Estimates, from a fitted model

For each compound: ML-estimated electron affinity [eV]; ML-estimated band-gap energy [electron-volts]; ML-estimated elastic modulus [GPa]; ML-estimated thermal conductivity κ [W m⁻¹ K⁻¹]; ML-estimated formation enthalpy [eV atom⁻¹]
SiH$_{6}$CBr$_{3}$N, 2.39, 4.30, 12.3, 1.11, -0.55
Se7Sr3Zr2, 3.63, 1.05, 69, 0.86, -1.90
trirubidium phosphide (Rb$_{3}$P), 1.27, 0.87, 14.0, 0.76, -0.34
Li$_{5}$GeN$_{2}$CI$_{3}$, 2.57, 3.00, 29.9, 1.37, -0.78
Te$_{0.4}$S$_{0.6}$, 4.28, 1.69, 29.2, 1.60, -0.01
As$_{0.07}$P$_{0.93}$, 3.99, 0.45, 51, 9.1, -0.03
HoK$_{3}$F$_{6}$, -0.29, 9.68, 42.4, 2.25, -3.58
HgBaP$_{4}$C$_{4}$S$_{4}$, 3.11, 2.80, 22.3, 1.51, -0.12
SnCu$_{2}$BaO$_{4}$, 2.82, 1.91, 79, 2.42, -1.69
K$_{5}$SiF$_{9}$, -0.44, 9.46, 38.0, 1.28, -3.29
CuZnC4S4N4, 3.35, 3.02, 22.2, 2.17, 0.13
Zn$_{0.7}$Sn$_{1.3}$N$_{2}$, 4.54, 1.39, 194, 17.9, -0.08
SnH$_{5}$CI$_{0.75}$Br$_{2.25}$N$_{2}$, 3.76, 2.21, 14.3, 1.00, -0.38
IrBr4 (P21/c), 5.30, 1.11, 20.4, 1.33, -0.33
Zn$_{1.45}$Sn$_{0.55}$N$_{2}$, 4.30, 1.42, 181, 22.9, -0.12
GeH$_{5}$CBr$_{3}$N$_{2}$ (Pm$\bar{3}$m), 3.56, 2.88, 15.8, 1.20, -0.42